Surrogate-model predictions

HfZrO4, Ca_int carrying total charge +2, ordered ferroelectric
functional: estimated r2SCAN
migration barrier: 2.1 eV

ZnO (P63mc), vacancy-mediated indium diffusion, wurtzite, on Zn's site, paired with a vacancy of Zn, charge -1
functional: surrogate r2SCAN
migration enthalpy: 1.21 eV

In2O3, +2 state of the Se_O–V_O complex, bixbyite
functional: ML-predicted r2SCAN
diffusion barrier: 2.27 eV

SiC (P63mc), migration of interstitial tantalum, 4H, charge +2
functional: ML-predicted HSE06
migration barrier: 2.21 eV